Surrogate-model predictions

Within ML-HSE06, a nearest-neighbor pair of a Zn_C substitution and Al replacing a Si atom in 4H-SiC (remark: shallow levels aren't counted) is found to have a +1/0 level below the conduction band minimum of 2.44 eV.
Within ML-HSE06, Sn occupying one C site next to substitutional In on the C site in diamond (remark: shallow levels aren't counted) is found to have a charge transition level (0/-1) below the conduction band minimum of 1.84 eV.
Within ML-predicted HSE06, P substituting for S directly beside Ta occupying one W site in bulk 2H-WS2 (remark: shallow levels aren't counted) is found to have an energy of the -1/-2 transition below the conduction band bottom of 0.65 eV.
Within surrogate HSE06, P occupying one O site adjacent to a single Ge atom replacing Si in quartz (SiO2) in P3221 (remark: shallow levels aren't counted) is found to have a distance of the +2/+1 level below the conduction band of 6.47 eV.
Within surrogate HSE06, gallium in place of one zirconium atom next to a V_Zr vacancy in monoclinic ZrO2 in P21/c (remark: shallow levels aren't counted) is found to have a transition level below conduction band (+1/0) of 4.51 eV.
Within ML-estimated HSE06, a complex of a C_N substitution and Sb at an Al site in 2H-AlN (remark: shallow levels aren't counted) is found to have a depth of the +1/-1 level below the CBM of 1.23 eV.
Within ML-predicted HSE06, carbon at an oxygen site next to an extra, interstitial sodium atom in HfZrO4 in Pc (an ordered alloy) (remark: shallow levels aren't counted) is found to have a CBM-referenced depth of ε(-1/-3) of 0.05 eV.
Within ML-HSE06, a nearest-neighbor pair of Mn substituting for Ga and Be in place of one Zn atom in InGaZnO4 in P2/m (an ordered alloy) (remark: shallow levels aren't counted) is found to have a distance of the +1/0 level below the conduction band of 1.8 eV.
Within ML-predicted HSE06, Ge occupying one Al site and the Sn-on-Al substitution side by side in corundum (Al2O3) (remark: shallow levels aren't counted) is found to have a 0/-2 thermodynamic level below the CBM of 1.95 eV.
Within ML-HSE06, Al on Hf's site next to Mn on Hf's site in monoclinic HfO2 in P21/c (remark: shallow levels aren't counted) is found to have a charge transition level (+1/0) below the conduction band minimum of 4.8 eV.
A complex of substitutional I on the O sublattice and substitutional Zr on the Y sublattice in cubic Y2O3 was studied in surrogate HSE06 (remark: shallow levels aren't counted), where its -1/-2 thermodynamic level below the CBM equals 0.31 eV.
Within ML-predicted HSE06, phosphorus on the oxygen site beside carbon substituting for germanium in hexagonal GeO2 (remark: shallow levels aren't counted) is found to have a +3/+2 level below the conduction band minimum of 3.79 eV.